Surrogate-model predictions

[surrogate DFT (r2SCAN)] indium oxide (space group Ia3̄), lutetium interstitial migration, bixbyite, q=+3: migration barrier = 1.62 eV
[ML-predicted hybrid DFT (HSE06)] m-zirconia, substitutional germanium impurity at the zirconium site adjacent to an iron interstitial defect (remark: shallow levels aren't counted): trap level Et − Ev (+1/-1) = 3.47 eV
[ML-estimated hybrid DFT (HSE06)] zinc selenide, substitutional lanthanum impurity at the zinc site adjacent to a substitutional silicon impurity at the zinc site (remark: shallow levels aren't counted): trap level Et − Ev (+3/+1) = 1.6 eV
[surrogate hybrid DFT (HSE06)] cubic diamond (carbon), potassium interstitial defect adjacent to a manganese interstitial defect (remark: shallow levels aren't counted): trap level Et − Ev (+1/0) = 3.8 eV
[ML-estimated hybrid DFT (HSE06)] wurtzite GaN (space group P63mc), interstitial Cu next to interstitial N (remark: shallow levels aren't counted): trap level Et − Ev (+2/+1) = 1.1 eV
[ML-estimated hybrid DFT (HSE06)] 4H-SiC (space group P63mc), Au on C's site next to C on Si's site: binding energy of the complex for Au_C⁰ + C_Si⁰ -> (Au_C–C_Si)⁰ (energy released on pairing) = 2.05 eV
[ML-hybrid DFT (HSE06)] hexagonal La2O3 (space group P-3m1), As on La's site next to Zr on La's site: binding energy of the complex for neutral pair from neutral constituents (energy released on pairing) = 1.02 eV
[surrogate hybrid DFT (HSE06)] wurtzite ZnO (space group P63mc), interstitial H next to interstitial Mn (remark: shallow levels aren't counted): trap depth Ec − Et (+2/+1) = 0.91 eV